Machine-learning estimates, not calculations

- α-W(111) on an orthorhombic Nb$_{5}$B$_{6}$(010) substrate: estimated r2SCAN+rVV10 work of separation W$_{sep}$ 4.81 J/m²